Predictions of a model fitted to DFT for known or invented materials (not calculations)

| crystal | space group | system | theory | remark | result |
|---|---|---|---|---|---|
| AuSn contact on ZnO(000-1) | - | - | ML-r2SCAN with HSE06 band edges | this method failed a lab check | electron barrier 0.21 eV |
| TiPt₃ intermetallic | Pm-3m, no. 221 | (111) facet | ML-r²SCAN | - | adsorption energy of NH3 by r2SCAN -1.35 eV |